To the reader: each result here is what a machine-learned model estimates the named functional would give, not a calculation or measurement. Some random noise has been added.

Method: estimated r2SCAN; property: separation energy per unit area (after relaxation, impurity kept on the side that minimizes the energy); structure: the Ni(001)/tetragonal zirconia-type HfO2(101) junction incorporating C at a coverage of 1/2 ML (remark: not checked against measurements); value: about 0.6 J/m².
In the case of a pair of adjacent defects in β-Si3N4 comprising one P atom in place of a host N atom and O at a site normally held by N (remark: all defects neutral), the pair binding energy from estimated HSE06 is 1.02 eV.
Evaluating the neutral-interstitial binding energy for an interstitial C atom trapped by a monovacancy with two Si substituted in its first shell in Ge (Fd-3m) with estimated HSE06 gives about 5.3 eV.
The binding energy (neutral pair relative to its separate neutral parts, positive if bound) for C (Fd-3m) containing H substituting for C and an extra Cu atom between lattice sites as nearest neighbours, according to estimated HSE06, is about 10.79 eV.
The predicted relaxed separation energy per unit area for an interface holding 1 ML of H between Pb(111) and V-ended V2AlC(0001) (211 MAX structure) (remark: this method has passed no lab check, and failed one on pairs that react), using estimated r2SCAN+rVV10, is 1.3 J/m².
Applied to the NiAl(110)-on-CoSi(001) (FeSi structure) interface carrying 11.3 S atoms per square nanometre (remark: this method has passed no lab check, and failed one on pairs that react), estimated r2SCAN+rVV10 gives the relaxed work of separation (impurity left on the energetically preferred surface) as 1.53 J/m2.
Here the relaxed work of separation (cost per unit area of detaching the film, with the impurity on the more favourable face) for In(101) deposited over a sheet density of 5.9e14 Cl atoms per cm² on FeB-type TiSi(001) (remark: not checked against measurements) is given by estimated r2SCAN as about 0.50 J/m².
